# Surrogate-model predictions for materials that may not exist (not calculations)

When Fr3Mg3ZnPo3H7 [P-1] is calculated with ML-r2SCAN shifted to the HSE06 gap, the real part of the refractive index for E ∥ c at 589 nm is 2.28.
We ran ML-r2SCAN+rVV10 shifted to the HSE06 gap on LiGdTe2 [R-3m] and found that its real part of the refractive index for E ∥ c at 589 nm is 3.17.
We ran ML-r2SCAN shifted to the HSE06 gap on Gd2MgO4 [Cmce] and found that its real part of the refractive index for E ∥ c at 589 nm is 2.02.
We ran ML-r2SCAN+U shifted to the HSE06 gap on PbGaTiP3O12 [R-3, No. 148] and found that its real part of the refractive index for E ∥ c at 589 nm is 1.90.
When gadolinium iron oxide (GdFeO3) [R3m, No. 160] is calculated with ML-r2SCAN+U shifted to the HSE06 gap, the real part of the refractive index for E ∥ c at 589 nm is 2.23.
We ran ML-r2SCAN+rVV10 shifted to the HSE06 gap on potassium lanthanum selenide (KLaSe2) [R-3m, No. 166] and found that its real part of the refractive index for E ∥ c at 589 nm is 2.27.
We ran ML-r2SCAN+rVV10 shifted to the HSE06 gap on CuZr2O5 [C2/c] and found that its real part of the refractive index for E ∥ c at 589 nm is 2.11.
When TeSO4 [Ima2] is calculated with ML-r2SCAN shifted to the HSE06 gap, the real part of the refractive index for E ∥ c at 589 nm is 1.98.
We ran ML-r2SCAN+rVV10 shifted to the HSE06 gap on Mg4Se3S [Pmm2, No. 25] and found that its real part of the refractive index for E ∥ c at 589 nm is 2.15.
We ran ML-r2SCAN+U shifted to the HSE06 gap on barium chromium oxide (BaCr2O4) [P-1, No. 2] and found that its real part of the refractive index for E ∥ c at 589 nm is 2.07.
When CH3EuO7Cr [P4_1, No. 76] is calculated with ML-r2SCAN+rVV10 shifted to the HSE06 gap, the real part of the refractive index for E ∥ c at 589 nm is 1.95.
When radium calcium tin selenide (Ra3CaSn2Se6) [P-3m1, No. 164] is calculated with ML-r2SCAN shifted to the HSE06 gap, the real part of the refractive index for E ∥ c at 589 nm is 3.16.
We ran ML-r2SCAN shifted to the HSE06 gap on zirconium ruthenium oxide (ZrRu2O6) [P4_2/mnm, No. 136] and found that its real part of the refractive index for E ∥ c at 589 nm is 3.57.
We ran ML-r2SCAN+rVV10 shifted to the HSE06 gap on C7H5Cl2NS [P2_1/c, No. 14] and found that its real part of the refractive index for E ∥ c at 589 nm is 1.93.
When Mg2PO5H [Pnnm, No. 58] is calculated with ML-r2SCAN shifted to the HSE06 gap, the real part of the refractive index for E ∥ c at 589 nm is 1.57.
We ran ML-r2SCAN shifted to the HSE06 gap on silver cadmium fluoride (AgCd2F5) [Immm, No. 71] and found that its real part of the refractive index for E ∥ c at 589 nm is 1.64.
We ran ML-r2SCAN shifted to the HSE06 gap on MgZnO2 [P-4m2] and found that its real part of the refractive index for E ∥ c at 589 nm is 1.82.
When SnGe5Si [P222_1, No. 17] is calculated with ML-r2SCAN shifted to the HSE06 gap, the real part of the refractive index for E ∥ c at 589 nm is 5.17.
We ran ML-r2SCAN+U shifted to the HSE06 gap on Cu3NiO6H6I2 [R-3m, No. 166] and found that its real part of the refractive index for E ∥ c at 589 nm is 2.01.
We ran ML-r2SCAN+rVV10 shifted to the HSE06 gap on RhCs2SF5 [Cmcm, No. 63] and found that its real part of the refractive index for E ∥ c at 589 nm is 1.79.
We ran ML-r2SCAN shifted to the HSE06 gap on Cs3Ta2O7Br [I-42d] and found that its real part of the refractive index for E ∥ c at 589 nm is 1.74.
We ran ML-r2SCAN shifted to the HSE06 gap on lithium thallium cadmium fluoride (LiTlCdF6) [P4_2nm, No. 102] and found that its real part of the refractive index for E ∥ c at 589 nm is 1.59.
When silver protactinium fluoride (AgPaF6) [Cmme, No. 67] is calculated with ML-r2SCAN+rVV10 shifted to the HSE06 gap, the real part of the refractive index for E ∥ c at 589 nm is 1.65.
We ran ML-r2SCAN shifted to the HSE06 gap on americium yttrium silver oxide (AmYAg2O4) [P-3m1, No. 164] and found that its real part of the refractive index for E ∥ c at 589 nm is 2.13.
When indium chromium niobium oxide (InCrNbO6) [P4_2nm, No. 102] is calculated with ML-r2SCAN+U shifted to the HSE06 gap, the real part of the refractive index for E ∥ c at 589 nm is 2.90.
We ran ML-r2SCAN+U shifted to the HSE06 gap on Te2Se3O12 [R-3, No. 148] and found that its real part of the refractive index for E ∥ c at 589 nm is 2.03.
We ran ML-r2SCAN+rVV10 shifted to the HSE06 gap on magnesium aluminum selenide (MgAl2Se4) [P2, No. 3] and found that its real part of the refractive index for E ∥ c at 589 nm is 2.36.
When cesium aluminum hydride (Cs3AlH7) [P4/mbm, No. 127] is calculated with ML-r2SCAN shifted to the HSE06 gap, the real part of the refractive index for E ∥ c at 589 nm is 1.77.
We ran ML-r2SCAN shifted to the HSE06 gap on KYCr2O8 [P-3m1] and found that its real part of the refractive index for E ∥ c at 589 nm is 1.96.
We ran ML-r2SCAN shifted to the HSE06 gap on bismuth magnesium rhodium oxide (BiMg2RhO6) [Cmce, No. 64] and found that its real part of the refractive index for E ∥ c at 589 nm is 2.89.
We ran ML-r2SCAN shifted to the HSE06 gap on Cu2ZnSiTe6Se2 [Cmm2, No. 35] and found that its real part of the refractive index for E ∥ c at 589 nm is 3.84.
We ran ML-r2SCAN shifted to the HSE06 gap on MgB2C2 [Cmce, No. 64] and found that its real part of the refractive index for E ∥ c at 589 nm is 3.04.